Surrogate-model predictions for possibly hypothetical materials (not first-principles results)

formula & symmetry & system & functional & remark & result \\
\hline
ScNaRb2Cl6 & Fm-3m, No. 225 & - & ML-r²SCAN+rVV10 & - & mean electron mass 4.3 electron masses \\
Pm-3m BaMoO3(110) contact to Fm-3m K2SiF6(110) & - & - & ML-r²SCAN+rVV10 with HSE06 band edges & this method failed a lab check & electron barrier 2.49 eV \\
In0.9375Ga0.0625As0.9375Sb0.0625/In0.4375Al0.5625As heterojunction on a (001) In0.375Ga0.625As substrate & - & - & ML-HSE06 + spin-orbit coupling & this method failed a lab check & hole barrier from the first layer into the second 0.57 eV \\
InLiI3 & P21/m, No. 11 & - & ML-r²SCAN+rVV10 & without LO-TO splitting & top optical phonon 263 cm⁻¹ \\
Bi8Rh3Fe & Pnma, No. 62 & - & ML-r²SCAN & - & plasma frequency 2.40 eV \\
Pd3Mo2Ni3Cu8Mn2 & P-4m2, No. 115 & - & ML-r²SCAN & - & energy of formation -0.03 eV per atom \\
P6222 NbGe2(0001) on P-421m AgYTe2(101) & - & - & ML-r²SCAN+rVV10 & this method failed a lab check & work of separation 1.21 J/m² \\
Ti2SrN3 & Immm, No. 71 & neutral vacant Ti site (Va_Ti), Ti-rich & ML-r²SCAN & - & defect formation energy 4.80 eV \\
Tl(0001) in contact with orthorhombic perovskite-type LaInO3(001) & - & - & ML-r²SCAN+rVV10 & this method failed a lab check & work of separation 0.71 J/m² \\
C6H7CsN2O3Pb(100) surface & P21/c, No. 14 & from the bulk band edges & ML-r²SCAN+rVV10 & - & ionization potential 5.22 eV \\
VCaLiO3 & R3m, No. 160 & - & ML-r²SCAN & - & mean linear thermal expansion at 300 K 13.0 ppm/K \\
ZnAs2 (zinc diarsenide) & C2/c, No. 15 & (110) surface & ML-RPBE & - & adsorption energy of O by RPBE 0.95 eV \\
LaScO3/NaSbO3 heterojunction on a (001) KSbO3 substrate & - & - & an ML model of a dielectric-dependent hybrid + spin-orbit coupling & this method failed a lab check & electron barrier from the first layer into the second -3.68 eV \\
glassy SiLaTaOx (Si:La:Ta = 70:19:11) & - & - & ML-r²SCAN & a learned potential made the glass & formation energy -3.07 eV/atom \\
Ca4YMg4V2GaO16 & P-1 & at 300 K & ML-r²SCAN & - & isotopically pure lattice thermal conductivity 2.76 W/(m K) \\
NiHfH3(010) surface & Cmcm, No. 63 & - & ML-r²SCAN & - & surface energy 1.07 J/m² \\
SnBe2S4(001) surface & Pbam, No. 55 & - & ML-r²SCAN+rVV10 & - & surface energy 0.44 J/m² \\
amorphous Al67Co33 oxynitride with 49% N & - & - & ML-r²SCAN+rVV10 & a learned potential made the glass & formation energy -1.86 eV/atom \\
SnCa6O8 & Fm-3m, No. 225 & - & ML-r²SCAN & - & bulk modulus 107 GPa \\
F solute in Al at 700 K & - & - & ML-r²SCAN & - & free energy of segregation to grain boundaries -0.74 eV \\
Ga solute in Ir at 450 K & - & - & ML-r²SCAN & - & free energy of segregation to grain boundaries -0.45 eV \\
In6TlRbTe3S3 & Pnnm, No. 58 & - & ML-HSE & - & predicted band gap 1.21 eV \\
AgLi4Br5 & P3m1, No. 156 & - & ML-r²SCAN+rVV10 & - & hole mass 2.07 m_e \\
In3Ba2Ge & Cm, No. 8 & - & ML-r²SCAN & - & energy of formation -0.58 eV per atom \\
glassy WYBOx (W:Y:B = 64:21:15) & - & - & ML-r²SCAN+rVV10 & a learned potential made the glass & formation energy -2.56 eV/atom \\
HfSn on CdTe(001) & - & - & ML-r²SCAN & - & interface energy 0.35 J/m² \\
BaMnO3 (barium manganite) & R-3m, No. 166 & (10-11) surface & ML-r²SCAN+U & - & ionization potential 4.13 eV \\
OsAl2TbO6 & P-3m1, No. 164 & - & ML-r²SCAN+U & 4f levels left out & predicted band gap 0.63 eV \\
4H-SiC channel with an a-Ge0.8Nd0.2O1.9 dielectric & - & - & ML-r²SCAN with hybrid band edges & a learned potential made the glass; this method failed a lab check; 4f levels left out & electron barrier 0.12 eV \\
C8H20AlNO & P-1 & (001) surface & ML-r²SCAN+rVV10 & - & ionization potential 4.48 eV \\
β-Al1.25In0.25Ga0.5O3/β-Al1.5Ga0.5O3 heterojunction on a (001) β-Al0.75Ga1.25O3 substrate & - & - & an ML model of a dielectric-dependent hybrid + spin-orbit coupling & this method failed a lab check & hole barrier from the first layer into the second 0.14 eV \\
Er(CH3ON)2(HCO2)3 & C2 & - & ML-r²SCAN & - & hole mass 5.4 m_e \\